{"compound": "Nb5WSb2", "space_group": "P4/mmm", "method": "ML-r2SCAN meta-GGA", "formation energy [eV/atom]": -0.19}
{"compound": "Zn6SiO8", "space_group": "Pmn21", "method": "ML-HSE06 hybrid DFT", "estimated band gap [eV]": 3.35}
{"compound": "PrPd2Si2", "space_group": "I4/mmm", "method": "ML-r2SCAN meta-GGA", "resistivity at 300 K [μΩ cm]": 15.4}
{"compound": "InSn5PbBr12Cl4", "space_group": "C2/m", "method": "ML-r²SCAN+rVV10", "shear modulus [GPa]": 6.2}
{"compound": "tetragonal ZnSnAs2(100)/tetragonal ZnSiAs2(110)", "method": "ML-r²SCAN+rVV10 with HSE06 band edges", "valence offset (film less substrate) [eV]": 0.21}
{"compound": "C6H5O3PSn", "space_group": "Cc", "method": "ML-r²SCAN+rVV10", "hole mass [m_e]": 5.8}
{"compound": "AgSn4Te2", "space_group": "R3m", "method": "ML-r²SCAN+rVV10", "estimated band gap [eV]": 0.00}
{"compound": "RuCu on amorphous HfO2", "method": "ML-r2SCAN meta-GGA", "remark": "a learned potential made the glass", "unrelaxed work of separation [J/m²]": 1.52}
{"compound": "Fr2MgSnAs2", "space_group": "P-1", "method": "ML-r2SCAN meta-GGA", "formation energy [eV/atom]": -0.60}
{"compound": "SrGe2", "space_group": "I41/amd", "method": "ML-r2SCAN meta-GGA", "resistivity at 300 K [μΩ cm]": 77}
{"compound": "ZrNiPb", "space_group": "F-43m", "method": "ML-r2SCAN meta-GGA", "formation energy [eV/atom]": -0.50}
{"compound": "La0.61Si0.39O1.547N0.099 glass", "method": "ML-r2SCAN meta-GGA", "remark": "a learned potential made the glass", "estimated gap with tail states [eV]": 3.89}
{"compound": "35.1GeO2·33SiO2·25.5WO3·6.4Ga2O3 glass", "method": "ML-r2SCAN meta-GGA", "remark": "a learned potential made the glass", "static dielectric constant": 5.93}
{"compound": "MgCdS2", "space_group": "P-4m2", "system": "temperature: 300", "method": "ML-r²SCAN+rVV10", "mean lattice thermal conductivity with one isotope of each element at 300 K by the Boltzmann equation in r2SCAN [W/(m K)]": 11.1}
{"compound": "stack of two RhAlI4 monolayers", "method": "ML-r²SCAN+rVV10", "remark": "this method failed a lab check", "work of separation [J/m²]": 0.207}
{"compound": "SrIF7", "space_group": "Pa-3", "method": "ML-r2SCAN meta-GGA", "formation energy [eV/atom]": -2.54}
{"compound": "Dy2Pt7In16", "space_group": "Cmmm", "method": "ML-r2SCAN meta-GGA", "plasma frequency [eV]": 4.19}
{"compound": "Ba8Ti3Sn4IrO24", "space_group": "Fm-3m", "method": "ML-HSE06 hybrid DFT", "estimated band gap [eV]": 1.69}
{"compound": "Ge2SeS3", "space_group": "P3m1", "method": "ML-r²SCAN+rVV10, without spin-orbit coupling, over all directions", "electron effective mass [m_e]": 0.34}
{"compound": "junction between CaHfO3 and SrTi0.25Sn0.75O3 (substrate: SrSnO3(001))", "method": "an ML model of a dielectric-dependent hybrid + SOC", "remark": "this method failed a lab check", "electron barrier from the first layer into the second [eV]": -1.54}
{"compound": "tetragonal CoPt(001) on rhombohedral NaHoS2(0001)", "method": "ML-r²SCAN+rVV10", "remark": "this method failed a lab check", "work of separation [J/m²]": 0.52}
{"compound": "YIn2O3F3", "space_group": "P21/c", "method": "ML-r2SCAN meta-GGA", "electronic permittivity by r2SCAN": 3.33}
{"compound": "Rh2IrAu", "space_group": "P4/mmm", "system": "(110)-oriented surface", "method": "ML-r2SCAN meta-GGA", "work function [eV]": 5.05}
{"compound": "K4Ru2OI10", "space_group": "I4/mmm", "system": "(105) surface, from the bulk band edges", "method": "ML-HSE06 hybrid DFT", "ionization potential [eV]": 5.76}